Task: estimate the ML-r²SCAN result for Mg3Rh3Pb (#166).
Answer: wavelength of the dip in reflectivity 553 nm